# Neural-network predictions (not calculations)

Calculations on BiSc$_3$Te$_6$ (bismuth scandium telluride) (Pmc2$_1$, no. 26) with ML-r²SCAN+rVV10 and r²SCAN yield an infrared intensity sum of 4886 km/mol.